Within ML-HSE, amorphous Ge20Ga7Se67S6 (remark: a learned potential made the glass) is found to have a predicted E_g (without band tails) of 2.26 eV.
Within ML-r2SCAN with hybrid band edges, the 3C-SiC–Si2Ta2O9 interface (remark: a learned potential made the glass; this method failed a lab check) is found to have an electron barrier height of 1.85 eV.
Within ML-r2SCAN with HSE06's shift, a-Ti–Ta–Bi–Zr–O (11.5 at.% Ti, 9.2 at.% Ta, 6.9 at.% Bi, 5.3 at.% Zr and 67.1 at.% O) (remark: a learned potential made the glass; this method failed a lab check) is found to have a predicted optical band gap (Tauc) of 4.02 eV.
Within ML-r²SCAN, a tetragonal PdCrO4(1 0 5) slab (I4_1md, #109) is found to have a surface energy γ of 1.14 J/m2.
Within ML-evGW0, chalcopyrite BeGeP2 is found to have a predicted bandgap energy of 1.88 eV.
Within ML-HSE, orthorhombic Ag2CdSiS4 (Pmn2_1, #31) is found to have an ε_inf of 5.37.
a-Ta–Sc–Si–Al–O (11.5 at.% Ta, 8.5 at.% Sc, 7.8 at.% Si, 6.1 at.% Al and 66.2 at.% O) was studied in ML-r²SCAN (remark: a learned potential made the glass), where its predicted bandgap with tail states equals 3.93 eV.
Within ML-r2SCAN+rVV10, monolayer α-In2Se3 (octahedral In down) on Al(100) is found to have an unrelaxed work of separation W_sep of 4.03 J/m2.